Machine-learning estimates, not calculations

* low quartz (SiO2), Y at the Si position paired with interstitial F: surrogate DFT-HSE06 (remark: shallow levels aren't counted) E(0/−) - E_VBM 2.38 eV
* monoclinic HfO2, Al at the Hf position paired with interstitial vanadium: ML-predicted DFT-HSE06 pairing energy for E_F = E_v + E_g/2 (energy released on pairing) 1.49 eV
* HfSiO4 (I4_1/amd), Sc at the Hf position paired with interstitial Hf: ML-predicted DFT-HSE06 pairing energy for neutral pair from neutral constituents (energy released on pairing) 6.23 eV
* ZrSiO4 (I4_1/amd), interstitial Sn diffusion, zircon-type, 4+ charge state: ML-estimated DFT-HSE06 migration barrier 1.33 eV
* 2H-MoS2 (P63/mmc), Mg on Mo's site next to interstitial C: ML-DFT-HSE06 pairing energy for (Mg_Mo–C_i)[+] formed from Mg_Mo[−] + C_i[2+] (energy released on pairing) 2.32 eV
* monoclinic Ga2O3, N at the O position paired with Ta at the Ga position: surrogate DFT-HSE06 pairing energy for (N_O–Ta_Ga)[2+] formed from N_O[0] + Ta_Ga[2+] (energy released on pairing) -0.18 eV
* diamond (C), substitutional Br dopant paired with a substitutional Mg dopant: ML-DFT-HSE06 (remark: shallow levels aren't counted) E(0/−) - E_VBM 3.42 eV
* Al2O3 (C2/m), interstitial Mn diffusion, θ-phase, 1+ charge state: ML-estimated DFT-r2SCAN migration barrier 0.43 eV